crystal	symmetry	method	result
(10-1) Ca2Y2HfSi4SO17 surface	No. 2	ML-r2SCAN	γ_surf 0.88 J m⁻²
amorphous As25Si8Te67	-	an ML model of a learned potential	specific mass 5.24 g/cm³